Surrogate-model predictions

estimated HSE06 gives a nearest-neighbor pair of Si at a Hf site and a B atom occupying a Hf site in monoclinic HfO2 (remark: shallow levels aren't counted) a E(+1/0) − E_VBM of 0.87 eV.